Surrogate-model predictions

At the ML-r²SCAN+rVV10 level, a Pt (001)/Ta-terminated ε-Fe2N-structured Ta$_2$N (0001) stack (remark: this method has passed no lab check, and failed one on pairs that react) shows a reversible work per unit area to separate the interface into two free surfaces of 7.04 J m-2. According to ML-r²SCAN+rVV10, rhombohedral YI$_3$ (0001)/tetragonal CaMoO$_4$ (112) has a work per unit area to separate the interface into two free surfaces of 0.25 J m-2. According to ML-r²SCAN+rVV10, tetragonal Hf$_5$Te$_4$ (110)/tetragonal AgGaTe$_2$ (110) (remark: this method failed a lab check: work of separation) has a work per unit area to separate the interface into two free surfaces of 0.7 J m-2. According to ML-r²SCAN+rVV10, hexagonal PdTe (10$\bar{1}$0)/cubic HfC (100) has a work per unit area to separate the interface into two free surfaces of 0.9 J m-2. According to ML-r²SCAN+rVV10, P6/mmm LaCu2(10-10) on Fd-3m SrPd2(110) has a work per unit area to separate the interface into two free surfaces of 2.8 J m-2. At the ML-r²SCAN+rVV10 level, orthorhombic ZrSi (111)/hexagonal Ta$_3$AlC$_2$ (0001) shows a work per unit area to separate the interface into two free surfaces of 4.17 J m-2. According to ML-r²SCAN+rVV10, P-3m1 Pd3P2S8(0001) on P63/mmc GaS(0001) has a work per unit area to separate the interface into two free surfaces of 0.12 J m-2. At the ML-r²SCAN+rVV10 level, tetragonal Ta$_2$Si (211)/hexagonal WN (0001) shows a work per unit area to separate the interface into two free surfaces of 5.89 J m-2.